Crystal, Symmetry, Theory, Predicted band gap [eV]
Ag8Mn2Te9Y2Zn, "I-42m, #121", ML-r2SCAN+rVV10, 0.8